Surrogate-model predictions

Compound; Theory; Remark; Result
cubic Fe3O4(110)/hexagonal NbN(10-10); estimated r2SCAN+rVV10; -; ideal work of separation (W_sep) 1.9 J/m2
fcc Au(111)/hexagonal ScAl3C3(0001); estimated r2SCAN+rVV10; this method failed a lab check: work of separation; ideal work of separation (W_sep) 1.9 J/m2
hexagonal NbN(10-10)/cubic TaC(100); estimated r2SCAN+rVV10; -; ideal work of separation (W_sep) 1.3 J/m2
rutile RuO2(110)/cubic InSb(110); estimated r2SCAN+rVV10; this method failed a lab check: work of separation; ideal work of separation (W_sep) 1.3 J/m2
monoclinic Nb2Se3(10-1)/cubic RuGe(110); estimated r2SCAN+rVV10; this method failed a lab check: work of separation; ideal work of separation (W_sep) 0.8 J/m2
rhombohedral SrCN2(01-12)/orthorhombic BaSiN2(010); estimated r2SCAN+rVV10; -; ideal work of separation (W_sep) 0.5 J/m2
Fm-3m PrH2(111) on Pm-3n V3Sn(100); estimated r2SCAN+rVV10; -; ideal work of separation (W_sep) 2.1 J/m2
orthorhombic CoGe2(110)/cubic LaH2(110); estimated r2SCAN+rVV10; -; ideal work of separation (W_sep) 2.1 J/m2
Fm-3m LiBr(100) on C2221 BaNb2O6(021); estimated r2SCAN+rVV10; -; ideal work of separation (W_sep) 0.5 J/m2
W(110)/Si2N2O(110) interface; estimated r2SCAN+rVV10; this method failed its lab check; separation work 2.4 J/m2
P42/mnm Ti2N(110) on Fm-3m PbTe(100); estimated r2SCAN+rVV10; this method failed a lab check: work of separation; ideal work of separation (W_sep) 2.2 J/m2
Cmcm ScGe2(021) on R32 Ni3S2(10-11); estimated r2SCAN+rVV10; -; ideal work of separation (W_sep) 1.6 J/m2